According to ML-r²SCAN+rVV10 with HSE06 band edges, a Tl(0001) coating on NaTaO3(010) has a φBn of 0.43 eV.
According to ML-HSE06+D3, TiYS6 (space group P2/c) has an estimated band gap of 1.36 eV.
At the ML-r²SCAN level, Re3CoGa11ScHf4 (space group I-4) shows a shear modulus μ of 76 GPa.
According to ML-HSE, substitutional gallium on the germanium site (Ga_Ge) in BeGeP2 (space group I-42d) (remark: further charges may be stable) has a (0/-) charge transition level above the VBM of 0.05 eV.